| crystal | theory | remark | result |
|---|---|---|---|
| Ga0.75In0.25As/InSb0.0625As0.9375 interface, coherently strained to (001)-oriented GaAs | ML-HSE06 + SOC | this method failed a lab check | valence band offset (In0.25Ga0.75As relative to InAs0.9375Sb0.0625) -0.35 eV |
| CdSe0.125S0.875/Cd0.4375Hg0.5625S interface, coherently strained to (001)-oriented InP | ML-HSE06 + SOC | this method failed a lab check | valence band offset (CdS0.875Se0.125 relative to Hg0.5625Cd0.4375S) -0.29 eV |
| In0.3125Al0.3125Ga0.375N/Al0.3125Ga0.6875N on GaN(0001) | ML-HSE06 + SOC | this method failed a lab check | valence band offset (In0.3125Al0.3125Ga0.375N relative to Al0.3125Ga0.6875N) 0.35 eV |
| Ge0.9375Sn0.0625/Al0.5Ga0.5As0.25P0.75 on Si(001) | ML-HSE06 + SOC | this method failed a lab check | valence band offset (Ge0.9375Sn0.0625 relative to Al0.5Ga0.5As0.25P0.75) 1.50 eV |
| In0.8125Ga0.1875As0.8125P0.1875/Al0.6875In0.3125As interface, coherently strained to (001)-oriented In0.625Al0.375As | ML-HSE06 + SOC | this method failed a lab check | valence band offset (In0.8125Ga0.1875As0.8125P0.1875 relative to In0.3125Al0.6875As) 0.21 eV |
| In0.0625Al0.875Ga0.0625Sb/Ga0.0625Al0.9375N interface, coherently strained to (0001)-oriented Al0.625Ga0.375N | ML-HSE06 + SOC | this method failed a lab check | valence band offset (In0.0625Al0.875Ga0.0625Sb relative to Al0.9375Ga0.0625N) 2.54 eV |
| GaSb/In0.875Al0.125P on InAs(001) | ML-HSE06 + SOC | this method failed a lab check | valence band offset (GaSb relative to In0.875Al0.125P) 0.88 eV |
| Ga0.125In0.875As/Al0.1875In0.8125As interface, coherently strained to (110)-oriented InP | ML-HSE06 + SOC | this method failed a lab check | valence band offset (In0.875Ga0.125As relative to In0.8125Al0.1875As) 0.12 eV |
| In0.1875Al0.8125N/Al0.5625Ga0.4375N on GaN(10−10) | ML-HSE06 + SOC | this method failed a lab check | valence band offset (In0.1875Al0.8125N relative to Al0.5625Ga0.4375N) -0.03 eV |
| In0.375Ga0.625As0.125Sb0.875/Zn0.375Cd0.0625Mg0.5625S0.4375Se0.5625 interface, coherently strained to (001)-oriented InAs | ML-HSE06 + SOC | this method failed a lab check | valence band offset (In0.375Ga0.625As0.125Sb0.875 relative to Zn0.375Cd0.0625Mg0.5625S0.4375Se0.5625) 1.96 eV |
| Ge0.4375Si0.5625/Ge0.1875Si0.8125 interface, coherently strained to (001)-oriented InP | ML-HSE06 + SOC | this method failed a lab check | valence band offset (Si0.5625Ge0.4375 relative to Si0.8125Ge0.1875) 0.12 eV |
| CdSe/Hg0.4375Cd0.5625Se0.75Te0.25 on ZnS0.0625Te0.9375(001) | ML-HSE06 + SOC | this method failed a lab check | valence band offset (CdSe relative to Hg0.4375Cd0.5625Se0.75Te0.25) -0.55 eV |
| In0.4375Al0.5Ga0.0625P/InP on AlAs(110) | ML-HSE06 + SOC | this method failed a lab check | valence band offset (In0.4375Al0.5Ga0.0625P relative to InP) -0.49 eV |
| Cd0.8125Zn0.1875Se/CdTe0.375Se0.625 interface, coherently strained to (001)-oriented ZnTe | ML-HSE06 + SOC | this method failed a lab check | valence band offset (Zn0.1875Cd0.8125Se relative to CdSe0.625Te0.375) -0.48 eV |
| In0.3125Al0.6875P0.5625Sb0.4375/zinc selenide interface, coherently strained to (001)-oriented InP | ML-HSE06 + SOC | this method failed a lab check | valence band offset (In0.3125Al0.6875P0.5625Sb0.4375 relative to ZnSe) 0.78 eV |
| Ga0.25In0.75As/indium phosphide interface, coherently strained to (001)-oriented In0.125Ga0.875Sb | ML-HSE06 + SOC | this method failed a lab check | valence band offset (In0.75Ga0.25As relative to InP) 0.30 eV |
| Al0.375Ga0.625Sb/Zn0.1875Cd0.8125S on In0.6875Al0.3125As(001) | ML-HSE06 + SOC | this method failed a lab check | valence band offset (Al0.375Ga0.625Sb relative to Zn0.1875Cd0.8125S) 1.89 eV |
| Al0.375Ga0.625As0.0625Sb0.9375/InSb0.125As0.875 interface, coherently strained to (001)-oriented GaSb | ML-HSE06 + SOC | this method failed a lab check | valence band offset (Al0.375Ga0.625As0.0625Sb0.9375 relative to InAs0.875Sb0.125) 0.26 eV |
| In0.25Ga0.75As0.3125Sb0.6875/Al0.125Ga0.875As0.6875Sb0.3125 on GaSb(001) | ML-HSE06 + SOC | this method failed a lab check | valence band offset (In0.25Ga0.75As0.3125Sb0.6875 relative to Al0.125Ga0.875As0.6875Sb0.3125) 0.06 eV |
| Ga0.0625In0.9375As/Ga0.75Al0.25P interface, coherently strained to (001)-oriented Sc0.125Ga0.875Sb | ML-HSE06 + SOC | this method failed a lab check | valence band offset (In0.9375Ga0.0625As relative to Al0.25Ga0.75P) -0.03 eV |
| Ga0.4375Al0.5625As/Si0.46875Ge0.4375Sn0.09375 interface, coherently strained to (001)-oriented Si0.75Ge0.25 | ML-HSE06 + SOC | this method failed a lab check | valence band offset (Al0.5625Ga0.4375As relative to Si0.46875Ge0.4375Sn0.09375) -0.64 eV |
| Ga0.625In0.375As/Ga0.6875In0.3125As interface, coherently strained to (001)-oriented In0.375Al0.625As | ML-HSE06 + SOC | this method failed a lab check | valence band offset (In0.375Ga0.625As relative to In0.3125Ga0.6875As) -0.01 eV |
| Al0.8125Ga0.1875As0.625P0.375/Ga0.1875In0.8125P interface, coherently strained to (110)-oriented GaAs | ML-HSE06 + SOC | this method failed a lab check | valence band offset (Al0.8125Ga0.1875As0.625P0.375 relative to In0.8125Ga0.1875P) -0.25 eV |
| ZnTe0.25Se0.75/Ga0.3125In0.6875P interface, coherently strained to (110)-oriented InP | ML-HSE06 + SOC | this method failed a lab check | valence band offset (ZnSe0.75Te0.25 relative to In0.6875Ga0.3125P) -0.16 eV |
| Al0.25Ga0.75N/In0.125Al0.625Ga0.25N on GaN(0001) | ML-HSE06 + SOC | this method failed a lab check | valence band offset (Al0.25Ga0.75N relative to In0.125Al0.625Ga0.25N) 0.09 eV |
| Ga0.6875In0.3125P/Ga0.375In0.625As interface, coherently strained to (001)-oriented GaAs | ML-HSE06 + SOC | this method failed a lab check | valence band offset (In0.3125Ga0.6875P relative to In0.625Ga0.375As) -0.62 eV |
| magnesium selenide/indium arsenide interface, coherently strained to (001)-oriented In0.5Al0.5P | ML-HSE06 + SOC | this method failed a lab check | valence band offset (MgSe relative to InAs) -1.98 eV |
| In0.375Ga0.625As0.125Sb0.875/Mg0.1875Cd0.8125Se interface, coherently strained to (001)-oriented In0.1875Al0.8125Sb | ML-HSE06 + SOC | this method failed a lab check | valence band offset (In0.375Ga0.625As0.125Sb0.875 relative to Cd0.8125Mg0.1875Se) 1.44 eV |
| ZnTe/MgSe on Zn0.125Cd0.875Se(001) | ML-HSE06 + SOC | this method failed a lab check | valence band offset (ZnTe relative to MgSe) 1.76 eV |
| zinc oxide/Al0.875In0.125N interface, coherently strained to (0001)-oriented ZnO | ML-HSE06 + SOC | this method failed a lab check | valence band offset (ZnO relative to In0.125Al0.875N) 0.44 eV |
| Al0.6875In0.3125P/AlP0.3125As0.6875 interface, coherently strained to (001)-oriented InP | ML-HSE06 + SOC | this method failed a lab check | valence band offset (In0.3125Al0.6875P relative to AlAs0.6875P0.3125) -0.11 eV |
| Ga0.0625Al0.9375Sb/In0.1875Al0.8125As0.5Sb0.5 interface, coherently strained to (001)-oriented InAs | ML-HSE06 + SOC | this method failed a lab check | valence band offset (Al0.9375Ga0.0625Sb relative to In0.1875Al0.8125As0.5Sb0.5) 0.22 eV |